Rough figures, taken from calculations and perturbed at random.

If approximate LDA (VASP, on a learned potential's structure, mesh ang: 32) is used for the Mo Σ5(310) grain boundary with substitutional B at the tight site, the resulting segregation energy per defect is about -3.99 eV.
With approximate r²SCAN, the minimum computed energy of the pair at 4.5 Å relative to the pair at its shortest separation (total charge -1) for B on Ga's site next to Cd on Ga's site in wurtzite GaN (P63mc) is about 0.2 eV.
In approximate HSE, the energy for Si-site substitution in the Si0.5Ge0.5 interior with respect to the main interfacial site associated with Be in place of Ge or Si at the interface of Si0.5Ge0.5 on Si(001) (1.69×10¹⁴ per cm²) (remark: the alloy is an ordered stand-in) is about -0.13 eV.
For the hole Schottky barrier of a-Al2O3 with a crystalline TaTi overlayer, with 7 O/nm² at the interface (remark: a learned potential made the glass; doubtful), approximate r²SCAN with HSE06 band edges yields 4.87 eV.
Modelling single-layer α-In2Se3 (octahedral In down) on a Ni(100) electrode (remark: the sheet didn't stay whole; this method failed a lab check: a barrier's change between two contacts, against spectra) with approximate r²SCAN+rVV10 with HSE06 band edges, one finds that the hole Schottky barrier is 1.92 eV.
Here the trap level Et − Ev (0/-1) for the complex formed by an indium atom occupying a tin lattice site and an aluminum atom occupying a tin lattice site in rutile tin dioxide (No. 136) is given by approximate HSE as 0.98 eV.
In the case of the complex formed by a hafnium atom occupying an indium lattice site and a carbon atom occupying an oxygen lattice site in cubic indium oxide (remark: C_O–Hf_In(+7) may not be converged; the host may rearrange around C_O–Hf_In(+5); C_O–Hf_In(+5) may not be converged), the trap level Et − Ev (+7/+5) from approximate r²SCAN is 0.0 eV.
Question: For C migration by the interstitial mechanism in Ge (Fd-3m, diamond-cubic, charge 0, unpaired electrons: 2), what is the three-dimensional migration energy in approximate HSE? Answer: 0.4 eV.
The approximate HSE result for the three-dimensional migration energy of N migration by the vacancy mechanism in Y2O3 (Ia-3, bixbyite, on O's site, paired with a vacancy of O, charge +1) is 1.4 eV.
Property: ΔEc (SiC relative to BAs); system: F-43m SiC(110) on F-43m BAs(110); approximate r²SCAN+rVV10 with HSE06 band edges value: -0.22 eV.
The approximate HSE number for the energy of the highest saddle point for an impurity jump of Sn migration by the vacancy mechanism in HfO2 (Pca21, polar orthorhombic, on Hf's site, paired with a vacancy of Hf, charge -4) (remark: The r2SCAN search in the smaller supercell gave a path whose top lies 0.5 eV above this path's highest saddle in that same cell; The r2SCAN search in 96 sites also met a path whose top is at only about 2.2 eV) is about 2.49 eV.
The approximate r²SCAN+rVV10 with HSE06 band edges prediction for the electron Schottky barrier of single-layer BiOCl on a Mo(100) electrode (remark: this method failed a lab check: a barrier's change between two contacts, against spectra) is about -0.3 eV.
